Calculated results with some random noise added

With approximate HSE06, we obtain for a single Si atom replacing C immediately neighbouring B at a site normally held by C in 4H-SiC a transition level above valence band (0/-1) of 1.16 eV.
With approximate HSE06, we obtain for F on O's site next to Sr on Hf's site in monoclinic HfO2 (remark: the host may rearrange around F_O–Sr_Hf(+2); a lower state of F_O–Sr_Hf(+2) may be missing; the host may rearrange around F_O–Sr_Hf(+1)) a +2/+1 ionization level above the VBM of 0.08 eV.
With approximate HSE06, we obtain for the Ge-on-Al substitution immediately neighbouring the Ti-on-Al substitution in α-Al2O3 (remark: some electrons of Ge_Al–Ti_Al(-3) may be the host's own) a position of the -3/-4 level above the VBM of 8 eV.
With approximate HSE06, we obtain for one Li atom in place of a host Ga atom with the Li-on-Ga substitution as its nearest neighbour in monoclinic Ga2O3 (remark: Li_Ga–Li_Ga(-4) may not be converged) an energy of the -3/-4 transition above the valence band top of 2.98 eV.
Calculations on N substituting for O as a nearest neighbour of Si on the Hf sublattice in HfZrO4 (Pc) (an ordered alloy) with approximate HSE06 yield a ε(+2/-1) above the valence band maximum of 2.39 eV.
With approximate HSE06, we obtain for substitutional C on the N sublattice in wurtzite GaN a +1/0 level relative to the VBM of 0.36 eV.
Calculations on Mg on Zn's site next to a vacancy of Ga in crystalline InGaZnO4, with Ga and Zn ordered in rows with approximate HSE06 (remark: the host may rearrange around Mg_Zn–v_Ga(0)) yield a 0/-3 level, VBM-referenced of 1.55 eV.